Surrogate-model predictions

- YPd$_{3}$(111) (Pm$\bar{3}$m) on a LaCu$_{2}$(0001) (P6/mmm) substrate: surrogate r2SCAN+rVV10 W$_{sep}$ 2.83 J/m²
- LaCd(110) (Pm$\bar{3}$m) on a HgF$_{2}$(110) (Fm$\bar{3}$m) substrate: surrogate r2SCAN+rVV10 (remark: this method failed a lab check: work of separation) W$_{sep}$ 6.1 J/m²
- PdCoO$_{2}$(01$\bar{1}$2) (R$\bar{3}$m) on an AgScO$_{2}$(0001) (R$\bar{3}$m) substrate: surrogate r2SCAN+rVV10 (remark: this method failed a lab check: work of separation) W$_{sep}$ 1.21 J/m²
- NbFeSb(110) (F$\bar{4}$3m) on an InGaAs$_{2}$(112) (P$\bar{4}$m2) [zincblende (110)] substrate: surrogate r2SCAN+rVV10 W$_{sep}$ 2.31 J/m²